Machine-learning estimates, not calculations

estimated r2SCAN run on SiC [P63mc], Re migration by the interstitial mechanism, 4H, charge +3 finished: energy barrier for diffusion (excluding formation) = 2.46 eV